Predictions of a model fitted to DFT for possibly hypothetical materials (not simulated directly):

ML-r²SCAN gives orthorhombic MgZrTlAsRu (No. 47) a Young's modulus of 98 GPa.

ML-r2SCAN+rVV10 predicts that the Au(111)/N-terminated Ti3AlN(001) (antiperovskite structure) interface (remark: this method failed a lab check) has a contact angle of 2 degrees.

ML-r²SCAN predicts that hexagonal Nb2Cu3In (No. 194) has an interband ε2 (1.5 eV) of 26.8.

ML-r²SCAN gives cubic Pt7Y (No. 225) a density of 18.6 g/cm³.

ML-r²SCAN gives rhombohedral Y6MgZn2Pt8 (No. 160) a daylight through a 10 nm film of 32.3 %.

ML-r2SCAN+U gives Bi3MnAl5O14 (P321) (at 300 K) a lattice thermal conductivity in 100 nm grains of 2.87 W/(m K).

ML-r²SCAN gives orthorhombic Y2VO4(AsO4) (No. 38) a Young's modulus of 145 GPa.

ML-r2SCAN shifted to the HSE06 gap gives PbTeO3 (P21/c) an estimated onset above band gap of 0.165 eV.

ML-r²SCAN predicts that monoclinic ordered BaMg0.5Zn0.5CuO3 (No. 14) has a volume of 14.2 Å³/atom.

ML-r²SCAN predicts that tetragonal Mn15V5O4 (No. 107) has a reflectance (550 nm) of 48.2 %.

ML-r²SCAN gives orthorhombic Ag2BeSnSe2S2 (No. 42) a hole mass (along c) of 1.12 m_e.

ML-r2SCAN+rVV10 gives rhombohedral Sb7CoI12 (No. 148) an estimated gap slope with log volume of 1.07 eV.

ML-r2SCAN+rVV10 predicts that tetragonal HgP2 (No. 92) has a volume of 22.9 Å³/atom.

ML-GW (G0W0@r2SCAN) gives rhombohedral Mg3SbN3 (No. 167) an estimated least direct gap of 2.85 eV.

ML-r²SCAN predicts that hexagonal SrPd3Ga2 (No. 191) has a rms Fermi velocity of 8.8 ×10⁵ m/s.

ML-r²SCAN predicts that TaV (Cmmm) has an elastic constant (C44) of 65.2 GPa.